Task: estimate the ML model of a learned potential result for a-As–Te–Se (70 at.% As, 21 at.% Te and 9 at.% Se).
Answer: ρ 4.9 g/cm^3

Task: estimate the ML-DFT (r2SCAN) result for Pt–Fe–Ta metallic glass (54 at.% Pt, 24 at.% Fe and 22 at.% Ta) (remark: a learned potential made the glass; the modulus is about 15% above a fully relaxed glass's).
Answer: elastic modulus 140 GPa

Q: What does ML-DD-RSH-CAM with spin-orbit coupling give for spinel ZnRh2O4?
A: The predicted energy gap is 3.7 eV.

Task: estimate the ML-DFT (r2SCAN) result for an amorphous SiO2/HfO2 stack with an oxide layer whose cations are 50% lutetium and 50% radium (remark: a learned potential made the glass; this method failed a lab check; the HfO2 is largely crystalline).
Answer: ΔVt -0.69 V

Task: estimate the ML-DFT (r2SCAN) result for rhombohedral Be2(BO3)I (space group R-3c).
Answer: bulk modulus 59 GPa

Q: What does an ML model of a dielectric-dependent hybrid with spin–orbit coupling give for KTaO3/SrSnO3, coherently strained to (001)-oriented SrZrO3 (remark: this method failed a lab check)?
A: The conduction-band offset (SrSnO3 minus KTaO3) is -0.1 eV.

Task: estimate the ML-HSE06 with spin–orbit coupling result for Al0.625Ga0.375As0.25Sb0.75/InxGa1−xP (x = 0.8125), coherently strained to (001)-oriented InP (remark: this method failed a lab check).
Answer: valence-band offset (Al0.625Ga0.375As0.25Sb0.75 minus In0.8125Ga0.1875P) 0.8 eV

Q: What does ML-r2SCAN+rVV10 with HSE06 band edges give for Pd(111) bonded to Si3N4(10−10) (β-silicon nitride type)?
A: The n-SBH is 4.0 eV.

Task: estimate the ML-GW (G0W0@r2SCAN) result for Be2Al2O5 (space group Cm).
Answer: predicted energy gap 9.0 eV

Q: What does ML-DFT (r2SCAN) give for hexagonal Ga15Fe6Ir4Os3Ru18 (10-11) (space group P-6m2)?
A: The ΔE_H* (r2SCAN) is -0.8 eV.

Task: estimate the ML-r2SCAN+rVV10 result for monoclinic HfGeSe4 (001) (space group P2/c).
Answer: ionization potential 5.9 eV

Q: What does ML-DFT (r2SCAN) give for Ba2Pt6GaB (space group R-3m)?
A: The E_f is -0.7 eV per atom.

Q: What does ML-DFT (r2SCAN) give for tetragonal Sr8HfMn2InPd3 (space group P4/mmm)?
A: The bulk modulus is 31 GPa.

Q: What does ML-hybrid DFT (HSE06) give for triclinic GdGe16PS30 (space group P1)?
A: The predicted energy gap is 2.3 eV.

Q: What does ML-r2SCAN+rVV10 give for a-B-Si-O-N (cation ratio B:Si = 59:41, N/(N+O) = 0.22) (remark: a learned potential made the glass)?
A: The elastic modulus is 59 GPa.

Task: estimate the ML-DFT (r2SCAN) result for NbNi12Ga3 (space group P4/mmm).
Answer: modulus of rigidity 96 GPa